Estimates from a network trained on simulations for known or invented materials (not first-principles results).

| crystal | theory | remark | Φ_Bn [eV] |
|---|---|---|---|
| 1L-SnSe₂/Os (10-10) | ML-r2SCAN+rVV10 with HSE06 band edges | this method failed a lab check | 0.39 |